Estimates, from a fitted model

Columns: ML-estimated Debye temperature θ_D [K]; ML-estimated shear modulus G [GPa]; ML-estimated formation enthalpy [eV/atom]; ML-estimated polycrystalline bulk modulus [GPa]
Bi₂IrPd 174 36.0 -0.20 114
Ti₅VO₉ 655 83 -3.11 205
Y4CuPd 213 19.1 -0.43 61
Ca₃.₅Ce₀.₅Bi₃ 192 22.3 -1.00 40.4
KInHgB₂S₆ 184 10.7 -0.68 20.8
CeMo2Ge2C 354 83 -0.47 155
Ti₄TePd 319 48.9 -0.52 121
SrAg₂SiSe₄ 183 15.9 -0.85 44.6